{"formula": "Rb7NaSn4Se4O8", "sg": "No. 26", "xc": "ML-r2SCAN shifted to the HSE06 gap", "direct contribution to the absorption coefficient at 589 nm [per μm]": 0.0}
{"formula": "Sr4Fe2O3F11", "sg": "No. 4", "xc": "ML-r2SCAN+U shifted to the HSE06 gap", "direct contribution to the absorption coefficient at 589 nm [per μm]": 0.2}
{"formula": "Fr2Cs6PdICl8", "sg": "Immm", "xc": "ML-r2SCAN+rVV10 shifted to the HSE06 gap", "direct contribution to the absorption coefficient at 589 nm [per μm]": 0.1}
{"formula": "CsMnVAs6O18", "sg": "No. 1", "xc": "ML-r2SCAN+U shifted to the HSE06 gap", "direct contribution to the absorption coefficient at 589 nm [per μm]": 0.0}
{"formula": "YGaSe2", "sg": "R-3m", "xc": "ML-r2SCAN+rVV10 shifted to the HSE06 gap", "direct contribution to the absorption coefficient at 589 nm [per μm]": 0.2}
{"formula": "Ca2CdTa2S8", "sg": "No. 15", "xc": "ML-r2SCAN+U shifted to the HSE06 gap", "direct contribution to the absorption coefficient at 589 nm [per μm]": 0.0}
{"formula": "FeGa7Al24N32", "sg": "No. 8", "xc": "ML-r2SCAN shifted to the HSE06 gap", "direct contribution to the absorption coefficient at 589 nm [per μm]": 0.0}
{"formula": "MnFeScO4", "sg": "No. 6", "xc": "ML-r2SCAN+U shifted to the HSE06 gap", "direct contribution to the absorption coefficient at 589 nm [per μm]": 0.1}
{"formula": "Ac(CN2)Cl", "sg": "No. 115", "xc": "ML-r2SCAN shifted to the HSE06 gap", "direct contribution to the absorption coefficient at 589 nm [per μm]": 0.0}
{"formula": "PtGa2SiS6", "sg": "No. 81", "xc": "ML-r2SCAN+rVV10 shifted to the HSE06 gap", "direct contribution to the absorption coefficient at 589 nm [per μm]": 0.0}
{"formula": "K3In2RhO6", "sg": "No. 12", "xc": "ML-r2SCAN shifted to the HSE06 gap", "direct contribution to the absorption coefficient at 589 nm [per μm]": 0.0}
{"formula": "NaMg4Ge5O14(OH)", "sg": "No. 2", "xc": "ML-r2SCAN shifted to the HSE06 gap", "direct contribution to the absorption coefficient at 589 nm [per μm]": 0.0}
{"formula": "Na2AgRhCl6", "sg": "No. 146", "xc": "ML-r2SCAN shifted to the HSE06 gap", "direct contribution to the absorption coefficient at 589 nm [per μm]": 0.0}
{"formula": "Ca(GaH4)2", "sg": "No. 84", "xc": "ML-r2SCAN shifted to the HSE06 gap", "direct contribution to the absorption coefficient at 589 nm [per μm]": 0.0}
{"formula": "Ta9Mo3Pd4O36", "sg": "P212121", "xc": "ML-r2SCAN shifted to the HSE06 gap", "direct contribution to the absorption coefficient at 589 nm [per μm]": 0.6}
{"formula": "GeAs4Se8", "sg": "No. 216", "xc": "ML-r2SCAN+rVV10 shifted to the HSE06 gap", "direct contribution to the absorption coefficient at 589 nm [per μm]": 25.1}